Values estimated by a neural network (not first-principles results):

Q: What does ML-r2SCAN give for a (1 2 1)-oriented surface of tetragonal MgOs4Sc5 (P4/m, tetragonal)?
A: The work function is 3.97 eV.

Q: What does ML-HSE06 give for triclinic As2CdCeNO12Si4 (P-1, triclinic)?
A: The predicted band gap is 3.44 eV.

Task: estimate the ML-r2SCAN result for PtAl2 on F-terminated diamond(110).
Answer: interface energy -3.53 J/m²

Task: estimate the ML-r2SCAN with HSE06's shift result for non-crystalline La0.6Ta0.32Hf0.08O0.817N0.696 (remark: a learned potential made the glass; this method failed a lab check).
Answer: predicted Tauc gap 3.27 eV

Task: estimate the ML-r2SCAN result for cubic Co2Cu (Fd-3m, cubic).
Answer: formation energy 0.12 eV/atom

Q: What does ML-r2SCAN give for tetragonal Al3Co4CrV2 (P4/nmm, tetragonal)?
A: The predicted band gap is 0.00 eV.

Q: What does ML-r2SCAN+rVV10 with HSE06 band edges give for the Ni (110)–ML BiOI interface (remark: this method failed a lab check)?
A: The electron barrier is -0.58 eV.

Q: What does ML-r2SCAN give for Si (100) with a RuZn3 overlayer, with Pt segregated at the interface?
A: The interface energy is 0.32 J/m².

Task: estimate the ML-r2SCAN+U result for monoclinic N2O6SZn (Cm, monoclinic).
Answer: formation energy -0.90 eV/atom

Task: estimate the ML-r2SCAN+rVV10 result for a (0 1 0)-oriented surface of orthorhombic AuBiSe (Pmn2_1, orthorhombic).
Answer: surface energy 0.34 J/m2

Q: What does ML-r2SCAN with HSE06 band edges give for a Na interstitial defect (Na_i) in rhombohedral Br6FeSb (R-3, rhombohedral) (in the growth that favours it most) (remark: further charges may be stable)?
A: The formation energy with Fermi level in mid gap is 0.29 eV.

Task: estimate the ML-RPBE result for a (40-41)-oriented surface of rhombohedral Eu2HfO6W (R3, rhombohedral).
Answer: adsorption energy of C by RPBE 3.12 eV